chalcopyrite CuBS2(101) covered by pyrite-type PtAs2(100)
functional: ML-r2SCAN+rVV10 with HSE06 band edges
ΔE_v (PtAs2 relative to CuBS2): 0.45 eV